{"formula": "I4/mmm TiAl3(001) on Pm-3m HfRu(110)", "xc": "ML-r2SCAN+rVV10", "remark": "this method failed a lab check", "ideal work of separation [J/m^2]": 4.09}
{"formula": "rhombohedral Sb(0001)/monoclinic AlNbO4(110) stack", "xc": "ML-r2SCAN+rVV10", "remark": "this method failed a lab check", "ideal work of separation [J/m^2]": 0.34}
{"formula": "tetragonal NbP(001)/CaF2-type NiSi2(111) stack", "xc": "ML-r2SCAN+rVV10", "remark": "this method failed a lab check", "ideal work of separation [J/m^2]": 3.62}
{"formula": "cubic NaCl(100)/antiferroelectric PbZrO3(001) stack", "xc": "ML-r2SCAN+rVV10", "remark": "this method failed a lab check", "ideal work of separation [J/m^2]": 1.03}
{"formula": "NaCl-type NdN(100)/cubic PbTiO3(100) stack", "xc": "ML-r2SCAN+rVV10", "remark": "this method failed a lab check", "ideal work of separation [J/m^2]": 1.70}
{"formula": "orthorhombic Pd3B(001)/cubic AlP(110) stack", "xc": "ML-r2SCAN+rVV10", "remark": "this method failed a lab check", "ideal work of separation [J/m^2]": 2.09}
{"formula": "hexagonal TaB2(0001)/tetragonal WO3(001) stack", "xc": "ML-r2SCAN+rVV10", "remark": "this method failed a lab check", "ideal work of separation [J/m^2]": 2.55}
{"formula": "cubic Cu3NbSe4(110)/orthorhombic perovskite YScO3(001) stack", "xc": "ML-r2SCAN+rVV10", "remark": "this method failed a lab check", "ideal work of separation [J/m^2]": 1.02}
{"formula": "cubic CaTe(100)/tetragonal BaS3(100) stack, lattice match 2", "xc": "ML-r2SCAN+rVV10", "remark": "this method failed a lab check", "ideal work of separation [J/m^2]": 0.47}
{"formula": "tetragonal Ga2AsP(112) [zincblende (110)]/tetragonal BaMoO4(112) stack", "xc": "ML-r2SCAN+rVV10", "remark": "this method failed a lab check", "ideal work of separation [J/m^2]": 0.78}
{"formula": "cubic TiC(100)/tetragonal SnO(001) stack", "xc": "ML-r2SCAN+rVV10", "remark": "this method failed a lab check", "ideal work of separation [J/m^2]": 0.60}
{"formula": "cubic Y3Al5O12(110)/3C-Ag(110) stack, lattice match 2", "xc": "ML-r2SCAN+rVV10", "remark": "this method failed a lab check", "ideal work of separation [J/m^2]": 1.40}
{"formula": "Fm-3m MgO(100) on Immm Rb2PdO2(001)", "xc": "ML-r2SCAN+rVV10", "remark": "this method failed a lab check", "ideal work of separation [J/m^2]": 0.27}
{"formula": "hexagonal Pm(0001)/fcc Cu(100) stack", "xc": "ML-r2SCAN+rVV10", "remark": "this method failed a lab check", "ideal work of separation [J/m^2]": 2.86}
{"formula": "Fm-3m Cu(100) on Fd-3m SrPd2(111)", "xc": "ML-r2SCAN+rVV10", "remark": "this method failed a lab check", "ideal work of separation [J/m^2]": 2.18}
{"formula": "Pmc21 AlGaN2(110) [wurtzite (10-10)] on I-42m Ag2ZnSnS4(001)", "xc": "ML-r2SCAN+rVV10", "remark": "this method failed a lab check", "ideal work of separation [J/m^2]": 1.01}